ML estimates for known or invented materials

We ran an ML model of a dielectric-dependent hybrid with spin–orbit coupling on a Sr0.5Pb0.5Sn0.5Ti0.5O3/KTaO3 heterostructure, strained to Ba0.5Sr0.5Sn0.25Ge0.75O3 (001) (remark: this method failed a lab check) and found that its hole barrier from the first layer into the second is 1.04 eV.
When Li14Sn7Pd5Pt14 (Amm2) is calculated with ML-DFT-r2SCAN, the predicted band gap is 0.00 eV.
We ran ML-DFT-r2SCAN on Hf2Ti3N5 (R-3m) and found that its bulk modulus is 279 GPa.
We ran ML-r2SCAN+rVV10 on the (010) surface of ZnPO3F (P2_1/c) and found that its ionization potential is 8.20 eV.
When Eu2ZnSbIr2 (Fm-3m) is calculated with ML-DFT-r2SCAN, the energy of formation is -0.65 eV per atom.
When amorphous Si58Sc37Y5 oxynitride with 20% N is calculated with ML-DFT-r2SCAN (remark: a learned potential made the glass), the formation energy is -2.82 eV/atom.
When a cubic Ir(111)/tetragonal Zn3P2(001) stack is calculated with ML-r2SCAN+rVV10 (remark: this method failed a lab check), the work of separation is 2.49 J/m².
When a neutral Ca vacancy in Ca4La3GdY8 (P4mm) (Ca-rich) is calculated with ML-DFT-r2SCAN, the defect formation energy is 1.26 eV.
We ran ML-r2SCAN+rVV10 on melt-quenched amorphous Si0.59Ba0.41O1.117N0.315 (remark: a learned potential made the glass) and found that its density is 4.10 g/cm³.
We ran ML-DFT-r2SCAN on AcB4 (P4/mbm) and found that its resistivity at 300 K is 20.2 μΩ cm.
When CeMoO4Cl (C2/m) is calculated with ML-DFT-r2SCAN, the energy of formation is -2.74 eV per atom.
When a RhBi2/Ge(111) stack is calculated with ML-r2SCAN with HSE06 band edges (remark: this method failed a lab check), the electron barrier is 0.64 eV.